ML estimates (not simulated directly)

a film of orthorhombic barium bromide (100) on hexagonal molybdenum diselenide (0001) was studied in ML-r2SCAN+rVV10 with HSE06 band edges, where its valence band step from MoSe2 to BaBr2 equals -2.20 eV. Within ML-r2SCAN+rVV10 with HSE06 band edges, a film of orthorhombic yttrium fluoride (101) on hexagonal silicon nitride (0001) is found to have a valence band step from Si3N4 to YF3 of -5.38 eV. Within ML-r2SCAN+rVV10 with HSE06 band edges, Fd-3m Ge(110) on F-43m ZnS(100) is found to have a valence band step from ZnS to Ge of 2.06 eV. a film of orthorhombic magnesium silicon nitride (100) on hexagonal molybdenum disulfide (0001) was studied in ML-r2SCAN+rVV10 with HSE06 band edges, where its valence band step from MoS2 to MgSiN2 equals -0.65 eV. Within ML-r2SCAN+rVV10 with HSE06 band edges, a film of orthorhombic RuGa2(010) on cubic boron phosphide (110) is found to have a valence band step from BP to RuGa2 of 0.80 eV. a film of rhombohedral cadmium chloride (0001) on cubic barium stannate (100) was studied in ML-r2SCAN+rVV10 with HSE06 band edges, where its valence band step from BaSnO3 to CdCl2 equals -2.46 eV. Within ML-r2SCAN+rVV10 with HSE06 band edges, a film of tetragonal Ba2HfS4(110) on tetragonal copper gallium sulfide (101) is found to have a valence band step from CuGaS2 to Ba2HfS4 of -0.88 eV. a film of tetragonal thulium oxyiodide (001) on cubic cadmium sulfide (100) was studied in ML-r2SCAN+rVV10 with HSE06 band edges (remark: 4f levels left out), where its valence band step from CdS to TmOI equals -0.79 eV. a film of rhombohedral Ba3As2O8(0001) on cubic germanium(100) was studied in ML-r2SCAN+rVV10 with HSE06 band edges, where its valence band step from Ge to Ba3As2O8 equals -3.63 eV. P-3m1 HfSe2(0001) on I4/mmm Ca4As2O(001) was studied in ML-r2SCAN+rVV10 with HSE06 band edges, where its valence band step from Ca4As2O to HfSe2 equals -0.58 eV. a film of fluorite calcium fluoride (110) on tetragonal strontium molybdate (001) was studied in ML-r2SCAN+rVV10 with HSE06 band edges, where its valence band step from SrMoO4 to CaF2 equals -1.67 eV. a film of monoclinic Sb2AsS2(20-1) on tetragonal bismuth oxybromide (001) was studied in ML-r2SCAN+rVV10 with HSE06 band edges, where its valence band step from BiOBr to Sb2AsS2 equals 3.17 eV.